CoCuSi in P63/mmc, #194
functional: ML-r2SCAN meta-GGA
rigidity modulus: 74 GPa

Cu4CdMgGe2O8 in P2/c, #13
functional: ML-HSEsol
predicted electronic band gap: 2.06 eV

Cs16Hf7ZrTe24 in P21/m, #11
functional: ML-HSE06 hybrid DFT
predicted electronic band gap: 2.06 eV

BaAu2GeS4 in I222, #23
functional: ML-HSE06 hybrid DFT
clamped-ion dielectric permittivity ε(∞): 5.82

RbAuTe in Pmma, #51
functional: ML-r2SCAN and r2SCAN+rVV10
total (electronic + ionic) dielectric constant: 8.8

AgRhSe2 in R-3m, #166
functional: ML-r2SCAN meta-GGA
effective hole mass: 1.14 m0

CaHgSi2P4 in I-4
functional: ML-r2SCANh
total (electronic + ionic) dielectric constant: 16.2

Ba5Ga6GeRh6W in P4mm, #99
functional: ML-r2SCAN meta-GGA
predicted electronic band gap: 0.00 eV

Ti2MoC2(001) surface in C2/m, #12
functional: ML-r2SCAN meta-GGA
workfunction: 3.68 eV

amorphous GeTeSe (atomic ratio Ge:Te:Se = 12:71:17)
functional: ML-r2SCAN+D3
remark: a learned potential made the glass
predicted bandgap without tail states: 0.99 eV

a-HfO2 with an AuTi metal gate, interfacial oxygen 7 nm⁻²
functional: ML-r2SCAN meta-GGA
remark: a learned potential made the glass
rigid work of separation: 3.91 J m⁻²

Mg5Ga2 deposited on Si(110), with interfacial Au
functional: ML-r2SCAN with HSE06 band edges
remark: this method failed a lab check
electron barrier height: 0.57 eV